Estimates from a network trained on simulations for possibly hypothetical materials (not first-principles results)

amorphous Ti48Hf30W14Ta8 oxide was studied in ML-r2SCAN with HSE06's shift (remark: a learned potential made the glass; this method failed a lab check), where its estimated Tauc gap equals 4.08 eV. Within ML-r2SCAN, Fe5Ge (space group C2/m) is found to have a plasma frequency of 5.12 eV. Within ML-r2SCAN+rVV10, oxygen (100) (space group Im-3m) is found to have a surface energy of 0.36 J/m². Zn4MgSe4S (space group Imm2) was studied in ML-HSE06, where its electronic permittivity equals 5.47.